Estimates for ideal, clean interfaces

At the ML-r2SCAN+rVV10 level, LaCuO3 (01-12)/RuSe2 (100) (remark: this method failed a lab check: work of separation) shows a separation work of 1.34 J m⁻².
At the ML-r2SCAN+rVV10 level, RuAl (111)/VB (010) shows a separation work of 5.54 J m⁻².
According to ML-r2SCAN+rVV10, AlF3 (01-12)/CuBS2 (101) has a separation work of 0.46 J m⁻².
According to ML-r2SCAN+rVV10, Pd4Se (001)/WO3 (001) (remark: this method failed a lab check: work of separation) has a separation work of 0.91 J m⁻².